Within ML-r²SCAN, MoRh2Pt3 (P4/mmm) is found to have a lightness in the CIE L*a*b* color space of 88.8.
Within ML-r²SCAN, hexagonal Sc6VIn2 (P-62m) is found to have a lightness in the CIE L*a*b* color space of 73.2.
Within ML-r²SCAN, tetragonal Sr2Mg3AlSn4 (P-4m2) is found to have a lightness in the CIE L*a*b* color space of 77.4.
Within ML-r²SCAN, hexagonal Ca2NiCuP2 (P-6m2) is found to have a lightness in the CIE L*a*b* color space of 66.0.
tetragonal Hf3V4Fe3Pt2Rh12 (P4/mmm) was studied in ML-r²SCAN, where its lightness in the CIE L*a*b* color space equals 82.4.
PdCu2Zn (Fm-3m) was studied in ML-r²SCAN, where its lightness in the CIE L*a*b* color space equals 84.1.
Within ML-r²SCAN, monoclinic GeNbW (C2/m) is found to have a lightness in the CIE L*a*b* color space of 78.1.
orthorhombic Ca3GaAlRe2 (Imm2) was studied in ML-r²SCAN, where its lightness in the CIE L*a*b* color space equals 76.4.
Within ML-r²SCAN, orthorhombic Ba2Au3In (Fmmm) is found to have a lightness in the CIE L*a*b* color space of 78.1.
Within ML-r²SCAN, Mg9Ga2Ti (P4/mmm) is found to have a lightness in the CIE L*a*b* color space of 88.7.
tetragonal Rh4Pt5Cu (P4/mmm) was studied in ML-r²SCAN, where its lightness in the CIE L*a*b* color space equals 90.1.
Within ML-r²SCAN, TbNi4Pt (F-43m) is found to have a lightness in the CIE L*a*b* color space of 82.4.
Within ML-r²SCAN, tetragonal Ge2Pd4CuAl3 (P-4m2) is found to have a lightness in the CIE L*a*b* color space of 79.7.
Within ML-r²SCAN, LaRhIn5 (P4/mmm) is found to have a lightness in the CIE L*a*b* color space of 81.9.
orthorhombic Pr2SnTe (Pmmn) was studied in ML-r2SCAN+rVV10, where its lightness in the CIE L*a*b* color space equals 67.5.
Within ML-r²SCAN, tetragonal LaRh2B2N (I4/mmm) is found to have a lightness in the CIE L*a*b* color space of 73.7.
Within ML-r²SCAN, monoclinic BaPd2Zr (P2_1/m) is found to have a lightness in the CIE L*a*b* color space of 73.4.
triclinic Ga7Sn6 (P1) was studied in ML-r²SCAN, where its lightness in the CIE L*a*b* color space equals 91.4.
monoclinic TiNi2Zn3 (C2/m) was studied in ML-r²SCAN, where its lightness in the CIE L*a*b* color space equals 79.4.
Within ML-r²SCAN, rhombohedral La3Hf3Zr12CuNi3 (R3m) is found to have a lightness in the CIE L*a*b* color space of 81.6.
Within ML-r²SCAN, Au3Fe2 (P4/mmm) is found to have a lightness in the CIE L*a*b* color space of 82.8.
trigonal ScZn2Ir2Rh6 (P3m1) was studied in ML-r²SCAN, where its lightness in the CIE L*a*b* color space equals 85.9.
Within ML-r²SCAN, rhombohedral Sc4MnGa3 (R-3m) is found to have a lightness in the CIE L*a*b* color space of 75.6.
LaNi3Ir2 (Cmmm) was studied in ML-r²SCAN, where its lightness in the CIE L*a*b* color space equals 84.3.